Surrogate-model predictions

Q: What does estimated HSE06 give for substitutional Co on the C sublattice paired with a missing Si atom in 4H-SiC (remark: shallow levels aren't counted)?
A: The E(0/-1) − E_VBM is 1.75 eV.

Task: estimate the ML-estimated HSE06 result for the first-neighbour pair formed by the Co_i defect and one Cl atom in an interstitial position in diamond cubic Si (space group Fd-3m).
Answer: binding energy for E_F pinned at mid-gap 0.01 eV

Task: estimate the surrogate HSE06 result for a Na interstitial beside Cl on the N site in wurtzite AlN (remark: shallow levels aren't counted).
Answer: 0/-1 level relative to the VBM 5.54 eV

Task: estimate the estimated r2SCAN result for the +2 state of the interstitial Co atom in ZnS (space group F-43m) (zinc-blende).
Answer: rate-limiting migration barrier 0.53 eV

Q: What does ML-HSE06 give for the Sc_Zr-N_i pair in monoclinic ZrO2?
A: The energy lowering upon pairing, Sc_Zr(-1) + N_i(+1) → Sc_Zr–N_i(0) is 0.55 eV.

Q: What does estimated HSE06 give for diffusing Mn interstitials in charge state +3 in Si3N4 (space group P63/m) (β-phase)?
A: The migration barrier is 0.27 eV.

Q: What does ML-estimated HSE06 give for the 1NN complex of interstitial Ni with Ga substituting for O in wurtzite BeO (remark: shallow levels aren't counted)?
A: The location of ε(+5/+4) above the valence band edge is 1.33 eV.

Task: estimate the surrogate HSE06 result for Ge substituting for Al next to the Ca_Al substitutional defect in theta-Al2O3 (space group C2/m) (remark: shallow levels aren't counted).
Answer: 0/-2 ionization level above the VBM 5.65 eV

Q: What does ML-estimated HSE06 give for a complex of the Si_Ga substitutional defect and the Ti_Ga substitutional defect at nearest-neighbour separation in zinc-blende GaP (space group F-43m) (remark: shallow levels aren't counted)?
A: The position of the +1/0 level above the VBM is 1.53 eV.

Task: estimate the ML-HSE06 result for the Cd_Ga-Fe_i pair in β-Ga2O3.
Answer: binding energy of the complex formed via Cd_Ga(-1) + Fe_i(+2) → Cd_Ga–Fe_i(+1) 1.11 eV

Q: What does ML-HSE06 give for the Hf-on-Ga substitution adjacent to one Be atom in place of a host Ga atom in wurtzite GaN?
A: The neutral-state association energy is 3.38 eV.

Task: estimate the estimated HSE06 result for interstitial Mn paired with a single Li interstitial at nearest-neighbour distance in monoclinic HfO2 (space group P21/c).
Answer: energy released by the reaction Li_i(+1) + Mn_i(+4) → Li_i–Mn_i(+5) -0.61 eV

Task: estimate the surrogate HSE06 result for Sb on In's site next to Se on O's site in crystalline InGaZnO4, with Ga and Zn ordered in rows (remark: shallow levels aren't counted).
Answer: ε(+4/+2) − E_V 0.21 eV

Q: What does ML-estimated HSE06 give for interstitial Co next to interstitial Sc in cubic Sc2O3 (space group Ia-3)?
A: The neutral binding energy is 1.03 eV.

Q: What does estimated HSE06 give for Na at a site normally held by Si and substitutional Te on the O site on neighbouring sites in orthorhombic Si2N2O (remark: shallow levels aren't counted)?
A: The energy of the +3/+1 transition below the conduction band bottom is 5.57 eV.

Task: estimate the ML-r2SCAN result for interstitial C atoms [0] in CdTe (space group F-43m) (zinc-blende).
Answer: migration barrier 0.71 eV

Task: estimate the surrogate HSE06 result for Al substituting for Zr paired with Li at a Zr site in HfZrO4 (space group Pc) (an ordered alloy) (remark: shallow levels aren't counted).
Answer: transition level for 0/-1 relative to the VBM 1.28 eV

Q: What does estimated HSE06 give for Si on Ga's site next to Y on Ga's site in zinc-blende GaAs?
A: The binding energy (positive if they attract) (Si_Ga(+1) + Y_Ga(0) → Si_Ga–Y_Ga(+1)) is 0.08 eV.

Q: What does ML-estimated HSE06 give for substitutional Al on the W sublattice next to Te substituting for Se in bulk 2H-WSe2?
A: The charge-conserving binding energy for Al_W(-3) + Te_Se(0) → Al_W–Te_Se(-3) is 0.02 eV.

Q: What does surrogate HSE06 give for the Cl_P-F_P complex in zinc-blende InP (space group F-43m) (remark: shallow levels aren't counted)?
A: The transition level for +2/+1 relative to the VBM is 1.04 eV.

Task: estimate the ML-r2SCAN result for the interstitial Y atom, q = +1 in La2O3 (hexagonal).
Answer: migration barrier 1.56 eV

Task: estimate the ML-predicted HSE06 result for Nb substituting for Si and one Ga atom in place of a host O atom side by side in low quartz (SiO2).
Answer: defect-pair binding energy for Ga_O(+2) + Nb_Si(+1) → Ga_O–Nb_Si(+3) 0.42 eV

Task: estimate the ML-HSE06 result for an Ag atom occupying a Hf site next to C on the Si site in zircon-type HfSiO4 (remark: shallow levels aren't counted).
Answer: location of ε(0/-1) above the valence band edge 1.15 eV